Estimates for ideal, clean interfaces

{"formula": "cubic lanthanum monotelluride (100) on top of B2 ErMg (100)", "xc": "surrogate r2SCAN+rVV10", "work of separation [J m-2]": 1.32}
{"formula": "gold (001) deposited on SrO-terminated strontium titanate (001)", "xc": "surrogate r2SCAN+rVV10", "remark": "this method failed a lab check: a work of adhesion's change between two substrates", "work of separation [J m-2]": 0.85}
{"formula": "strontium (001) deposited on quartz-type germanium dioxide (0001)", "xc": "surrogate r2SCAN+rVV10", "remark": "this method failed a lab check: a work of adhesion's change between two substrates", "work of separation [J m-2]": 2.34}
{"formula": "Pm-3m TbMg(111) on P63/mmc Tm(10-10)", "xc": "surrogate r2SCAN+rVV10", "work of separation [J m-2]": 2.18}
{"formula": "pyrite-type copper disulfide (100) on top of hexagonal Zr5Si3 (10-10)", "xc": "surrogate r2SCAN+rVV10", "work of separation [J m-2]": 4.18}
{"formula": "tetragonal CoPt (001) on top of anti-ThCr2Si2-type La2BiO2 (101)", "xc": "surrogate r2SCAN+rVV10", "work of separation [J m-2]": 2.09}
{"formula": "C15 HfMo2 (110) on top of cubic Ba3SnO (110)", "xc": "surrogate r2SCAN+rVV10", "work of separation [J m-2]": 1.7}
{"formula": "tetragonal Cr5B3 (001) on top of orthorhombic zinc germanium nitride (010)", "xc": "surrogate r2SCAN+rVV10", "remark": "this method failed a lab check: work of separation", "work of separation [J m-2]": 4.46}